Surrogate-model predictions for real and hypothetical materials (not calculations):

Calculations on a (11-20)-oriented Fe<sub>2</sub>In<sub>14</sub>Al<sub>8</sub>La<sub>21</sub> surface in R3m with ML-r2SCAN yield a surface energy σ of 0.97 J/m2.

Calculations on a (10-10)-oriented AgLiC<sub>2</sub> surface in P-6m2 with ML-r2SCAN+rVV10 yield a surface energy σ of 0.44 J/m2.

Calculations on a (11-20)-oriented Ga<sub>3</sub>Pd<sub>2</sub>La<sub>3</sub> surface in P-62m with ML-r2SCAN+rVV10 yield a surface energy σ of 1.11 J/m2.

With ML-r2SCAN+rVV10, we obtain for a (11-20)-oriented Al<sub>2</sub>PAs surface in R3m a surface energy σ of 1.03 J/m2.